1. SnBi2Se in P2_1/m, monoclinic, V_Bi[0] center, Bi-rich: ML-r²SCAN formation energy 0.65 eV
2. Mg2SiB6 in P6/mmm, hexagonal, V_Si[0] center, Si-rich: ML-r²SCAN formation energy 0.60 eV
3. CaHf(BO3)2 in Pnn2, orthorhombic, V_O[0] center, O-rich: ML-r2SCAN+U formation energy 6.64 eV
4. TiAl4O2N4 in P-1, triclinic, V_N[0] center, N-rich: ML-r²SCAN formation energy 4.46 eV
5. CaIr2GaP in P4/nmm, tetragonal, V_Ir[0] center, Ir-rich: ML-r²SCAN formation energy 1.14 eV
6. Sc5FeTe4 in P3m1, neutral Sc vacancy, Sc-rich: ML-r²SCAN formation energy 1.08 eV
7. Zr7Ti8Te47 in Pmmn, orthorhombic, V_Ti[0] center, Ti-rich: ML-r2SCAN+rVV10 formation energy 3.62 eV
8. MnCo3Pb2 in P6/mmm, hexagonal, V_Co[0] center, Co-rich: ML-r²SCAN formation energy -0.09 eV
9. CuHg2GaSe4 in Cm, neutral Se vacancy, Se-rich: ML-r2SCAN+rVV10 formation energy 1.18 eV
10. MgNi2Bi4 in Cmcm, orthorhombic, V_Bi[0] center, Bi-rich: ML-r2SCAN+rVV10 formation energy 1.25 eV
11. Ti4MoN6 in C2/m, monoclinic, V_N[0] center, N-rich: ML-r²SCAN formation energy 1.80 eV
12. Al2CdSiSe4 in Pmn21, neutral Cd vacancy, Cd-rich: ML-r²SCAN formation energy 1.18 eV
13. ZnCrO3 in P-1, triclinic, V_Cr[0] center, Cr-rich: ML-r2SCAN+U formation energy 7.84 eV
14. TaPd2 in I4/mmm, neutral Ta vacancy, Ta-rich: ML-r²SCAN formation energy 2.92 eV
15. KSbSe2 in R-3m, rhombohedral, V_Sb[0] center, Sb-rich: ML-r2SCAN+rVV10 formation energy 2.50 eV
16. Ta2AlN in R3m, neutral N vacancy, N-rich: ML-r²SCAN formation energy 2.87 eV